Estimates only: a machine-learned model predicted what each named method would give, and no value below is a calculation or measurement. Some random noise has been added.

Evaluating the overall cluster binding energy (all species neutral, positive when more stable than the fully separated parts) for a monovacancy with three As and one Ge substituted in its first shell in silicon with ML-estimated HSE06 gives 5.42 eV.
The short answer is that the ML-estimated r2SCAN+rVV10 relaxed work of separation (impurity left on the energetically preferred surface) for the Ag(111)/ZrO2-ended BaZrO3(001) (cubic perovskite structure) stack with S impurities at 1.4e15 cm⁻² between the layers (remark: this method failed a lab check: a work of adhesion's change between two substrates) is about 0.5 J/m2.
Result for the In_Si substitutional defect at an interface site in the TaRh3/Si(001) stack (remark: an idealized interface), ML-estimated r2SCAN level, interface segregation energy: -1.30 eV.
Next is an interface holding 11.3 atoms/nm² of O between Ir(111) and baddeleyite-type HfO2(111) (remark: not checked against measurements), where ML-estimated r2SCAN puts the relaxed work of adhesion at about 0.2 J/m2.
The short answer is that the ML-estimated r2SCAN interface segregation energy (lowest-energy interface site minus semiconductor bulk site) for a single Ag interstitial at the FeB4/Si(110) interface (remark: an idealized interface) is -2.1 eV.
The entry for anatase TiO2 with the Na interstitial sitting right next to P at a site normally held by O records the ML-estimated HSE06 neutral complex binding energy as about 1.95 eV.
For Nb(110) on NbB(111) (CrB structure) with an amount of Ti equivalent to 1/3 ML trapped beneath the film (remark: not checked against measurements), the relaxed work of separation (impurity left on the energetically preferred surface) at the ML-estimated r2SCAN level of theory is 3.22 J/m2.
The ML-estimated HSE06 capture energy (drop in energy on adding one neutral interstitial to the neutral cluster) for the SiV cluster in germanium after capturing the W_i defect is 3.76 eV.
In ML-estimated HSE06, the pair stabilization energy (energy saved by combining two neutral defects into a neutral complex) associated with a complex of an interstitial N atom and a single Co atom replacing Si at nearest-neighbour separation in SiGe, ordered as zinc blende (the real alloy is random) is about 1.2 eV.
As for a cluster of one Sb and one Sn substituted next to a vacancy in silicon, the total complex binding energy (summed formation energies of the neutral constituents minus that of the neutral cluster) with ML-estimated HSE06 comes out at 2.75 eV.
The ML-estimated r2SCAN data give the work of separation (relaxed separated slabs minus the joined interface, per unit area, with the impurity on its preferred side) for the Ag(001)/Ta-ended ε-TaN-type TaN(0001) junction incorporating 2.6 N atoms per square nanometre (remark: not checked against measurements) as about 2.30 J/m².
Here the relaxed work of separation (cost per unit area of detaching the film, with the impurity on the more favourable face) for Sn(100) on Ti-ended 211 MAX-type Ti2GaC(0001) with 1.30 ML of S trapped beneath the film (remark: not checked against measurements) is given by ML-estimated r2SCAN as about 0.39 J/m2.
We report the ML-estimated HSE06 binding energy (cost of moving the two defects far apart, all species neutral) for the Ta_i defect immediately neighbouring the Ni_Ge substitutional defect in germanium as 2.4 eV.
For the H_Se substitutional defect paired with one C atom in an interstitial position at nearest-neighbour distance in ZnSe, we find the ML-estimated HSE06 pair binding energy (neutral charge states, negative if unbound) to be about 3.2 eV.
